Estimates from a network trained on simulations for real and hypothetical materials.

| compound | method | remark | n-type barrier height [eV] |
|---|---|---|---|
| TaB2(0001) [P6/mmm]/InGaSb2(112) [P-4m2] [zincblende (110)] Schottky contact | ML-r2SCAN+rVV10 with HSE06 band edges | this method failed a lab check | -0.1 |
| Cr(111) [Im-3m]/GaAs(111)B [F-43m] Schottky contact | ML-r2SCAN+rVV10 with HSE06 band edges | this method failed a lab check | 0.8 |
| NbN(100) [Fm-3m]/In2Si2O7(010) [C2/m] Schottky contact | ML-r2SCAN+rVV10 with HSE06 band edges | this method failed a lab check | 0.6 |
| C(0001) [P6_3/mmc]/Cu2S(101) [P4_32_12] Schottky contact | ML-r2SCAN+rVV10 with HSE06 band edges | this method failed a lab check | 0.6 |
| R-3m Y2C(0001) on Fm-3m PbF2(111) | ML-r2SCAN+rVV10 with HSE06 band edges | this method failed a lab check | 1.5 |
| Fm-3m ErAs(100) on Fddd Ag2SeO4(001) | ML-r2SCAN+rVV10 with HSE06 band edges | this method failed a lab check; 4f levels left out | 0.1 |
| Nb6C5(11-1) [C2/m]/TiO2(110) [P4_2/mnm] Schottky contact | ML-r2SCAN+rVV10 with HSE06 band edges | this method failed a lab check | 0.4 |
| PrMg2(110) [Fd-3m]/ZnTe(110) [F-43m] Schottky contact | ML-r2SCAN+rVV10 with HSE06 band edges | this method failed a lab check; 4f levels left out | 1.0 |
| Im-3m Mo(110) on I-42m Zr3GeO8(001) | ML-r2SCAN+rVV10 with HSE06 band edges | this method failed a lab check | 1.5 |
| Ta2C(01-11) [P-3m1]/SiO2(101) [I-42d] Schottky contact | ML-r2SCAN+rVV10 with HSE06 band edges | this method failed a lab check | 3.0 |
| Fm-3m ScSb(100) on P63/mmc MoS2(0001) | ML-r2SCAN+rVV10 with HSE06 band edges | this method failed a lab check | 0.3 |
| Pm-3m VRh3(100) on P-3m1 HfS2(0001) | ML-r2SCAN+rVV10 with HSE06 band edges | this method failed a lab check | 0.3 |
| Nb(110) [Im-3m]/Sc2O2S(0001) [P6_3/mmc] Schottky contact | ML-r2SCAN+rVV10 with HSE06 band edges | this method failed a lab check | 0.7 |
| Nb3Ge(110) [Pm-3n]/Ge2As2Te5(0001) [P-3m1] Schottky contact | ML-r2SCAN+rVV10 with HSE06 band edges | this method failed a lab check | 0.2 |
| LiGa(111) [Fd-3m]/Mg3Sb2(01-11) [P-3m1] Schottky contact, coincidence cell 2 | ML-r2SCAN+rVV10 with HSE06 band edges | this method failed a lab check | 0.2 |
| Ta6S(10-1) [C2/c]/Ag2BaSnSe4(010) [I222] Schottky contact | ML-r2SCAN+rVV10 with HSE06 band edges | this method failed a lab check | 0.7 |